Machine-learning estimates, not calculations

ML-r²SCAN+rVV10 predicts that orthorhombic Cr3C(001)/monoclinic TiS3(101) (remark: this method failed a lab check: work of separation) has a work of separation of 3.93 J/m². ML-r²SCAN+rVV10 gives cubic Cu3VSe4(100)/cubic NdN(100) a work of separation of 1.23 J/m². ML-r²SCAN+rVV10 gives R-3 CaSnO3(01-12) on C2/c V2Se9(110) a work of separation of 0.97 J/m². ML-r²SCAN+rVV10 gives cubic CsBr(100)/orthorhombic AlO2H(100) a work of separation of 0.39 J/m². ML-r²SCAN+rVV10 gives hexagonal BaAg5(10-10)/trigonal BaMg2P2(0001) (remark: this method failed a lab check: work of separation) a work of separation of 1.16 J/m². ML-r²SCAN+rVV10 predicts that W(110) (Im-3m)/orthorhombic InBr(010) (remark: this method failed a lab check: work of separation) has a work of separation of 1 J/m². ML-r²SCAN+rVV10 gives trigonal PtTe2(0001)/rhombohedral BaNiF6(11-20) (remark: this method failed a lab check: work of separation) a work of separation of 0.54 J/m². ML-r²SCAN+rVV10 gives hexagonal AuSn(0001)/hexagonal Os(0001) a work of separation of 3.13 J/m². ML-r²SCAN+rVV10 gives cubic RbCl(100)/orthorhombic InBr(010) a work of separation of 0.27 J/m². ML-r²SCAN+rVV10 gives Ti(0001) on top of YPO4(100) (remark: this method failed a lab check: a work of adhesion's change between two substrates) a work of separation of 1.59 J/m². ML-r²SCAN+rVV10 predicts that hexagonal ScB2(0001)/cubic Pt(100) has a work of separation of 6.26 J/m². ML-r²SCAN+rVV10 gives Ce(111) on top of YB2(10−11) (remark: this method has passed no lab check, and failed one on pairs that react) a work of separation of 2.44 J/m².